tetragonal Ba2RhGa3Al4 in P4mm, #99 by ML-DFT-r2SCAN -> ε2^inter(3 eV) 14
Sc2CuIn in P4/mmm by ML-DFT-r2SCAN -> ε2^inter(3 eV) 12
trigonal HfTiGaP in P-3m1, #164 by ML-DFT-r2SCAN -> ε2^inter(3 eV) 15
tetragonal Tb3MgAl9GaRu2 in P4/mmm, #123 by ML-DFT-r2SCAN -> ε2^inter(3 eV) 17